# A fitted model's guesses for known or invented materials (not simulated directly)

When Ca2Mg12P7 (space group P-6) is calculated with ML-DFT (r2SCAN), the v_l is 6.94 km s⁻¹. When In8 P1 Te1 Yb1 (space group Fm-3m) is calculated with ML-DFT (r2SCAN), the v_l is 3.11 km s⁻¹. We ran ML-DFT (r2SCAN) on Si2 Th3 (space group P4/mbm) and found that its v_l is 4.07 km s⁻¹. When Nd1 O3 (space group Pm-3m) is calculated with ML-DFT (r2SCAN), the v_l is 5.82 km s⁻¹. When In1 Sc1 Y6 (space group P4/mmm) is calculated with ML-DFT (r2SCAN), the v_l is 4.15 km s⁻¹. We ran ML-DFT (r2SCAN) on Au1 Mg3 Sr1 (space group P21/m) and found that its v_l is 3.53 km s⁻¹. We ran ML-DFT (r2SCAN) on In1 La4 Ni3 (space group Pmm2) and found that its v_l is 3.13 km s⁻¹. When Ti4Nb3 (space group P21/m) is calculated with ML-DFT (r2SCAN), the v_l is 5.07 km s⁻¹. When Mg3Ag4Y (space group R-3m) is calculated with ML-DFT (r2SCAN), the v_l is 4.03 km s⁻¹. When As3 La2 Mg4 Sb1 (space group P-4m2) is calculated with ML-DFT (r2SCAN), the v_l is 4.53 km s⁻¹. We ran ML-DFT (r2SCAN) on La5 Mg6 Y1 (space group Immm) and found that its v_l is 3.85 km s⁻¹. When Ca2 H1 P1 (space group R-3m) is calculated with ML-DFT (r2SCAN), the v_l is 6.44 km s⁻¹. We ran ML-r2SCAN+U on Al1 As2 Ba2 F11 (space group P32) and found that its v_l is 3.63 km s⁻¹. We ran ML-r2SCAN+rVV10 on Al2 Ca3 P4 (space group C2/c) and found that its v_l is 6.70 km s⁻¹. When Ag3 Au3 La12 Mg1 (space group Pc) is calculated with ML-DFT (r2SCAN), the v_l is 2.89 km s⁻¹. We ran ML-DFT (r2SCAN) on Ge3 Ir2 Ta3 (space group Cc) and found that its v_l is 4.74 km s⁻¹. We ran ML-DFT (r2SCAN) on Co1 Ga1 Mg1 Mn2 (space group Cmcm) and found that its v_l is 5.12 km s⁻¹. When Ca3 Pt36 Sn8 Sr1 (space group P4/mmm) is calculated with ML-DFT (r2SCAN), the v_l is 4.08 km s⁻¹. When Ru2 Ta3 V1 (space group Cmmm) is calculated with ML-DFT (r2SCAN), the v_l is 5.27 km s⁻¹. We ran ML-r2SCAN+U on Ca1 Mn1 O5 Ti1 (space group Fd-3m) and found that its v_l is 8.27 km s⁻¹. We ran ML-DFT (r2SCAN) on Ba8 Hf9 Rh4 Y3 (space group P42/mmc) and found that its v_l is 2.76 km s⁻¹. When Al1 La4 Sr1 Zn2 (space group R-3m) is calculated with ML-DFT (r2SCAN), the v_l is 3.27 km s⁻¹. When Al12 Mg16 Mn1 (space group I-43m) is calculated with ML-DFT (r2SCAN), the v_l is 6.64 km s⁻¹. When Ca2 Sn4 Sr3 (space group C2/m) is calculated with ML-DFT (r2SCAN), the v_l is 3.80 km s⁻¹. We ran ML-DFT (r2SCAN) on Pd7Pt3 (space group Pmm2) and found that its v_l is 4.38 km s⁻¹. We ran ML-DFT (r2SCAN) on Ga2 Mg1 Rh2 Y1 (space group Pn-3m) and found that its v_l is 5.01 km s⁻¹. We ran ML-DFT (r2SCAN) on Mg2Pt5Co (space group C2/m) and found that its v_l is 4.39 km s⁻¹. We ran ML-DFT (r2SCAN) on Ag2 Al4 Ir1 Zn3 (space group P-4m2) and found that its v_l is 4.76 km s⁻¹. We ran ML-DFT (r2SCAN) on Nb1 Sc2 Sn2 Ta1 (space group P-4m2) and found that its v_l is 4.48 km s⁻¹. We ran ML-r2SCAN+U on As1 O4 V1 (space group Cmcm) and found that its v_l is 6.27 km s⁻¹. We ran ML-DFT (r2SCAN) on Al3 Au1 V12 (space group Pmmm) and found that its v_l is 6.11 km s⁻¹. When Lu1 Si1 V1 (space group I4/mmm) is calculated with ML-DFT (r2SCAN), the v_l is 4.89 km s⁻¹.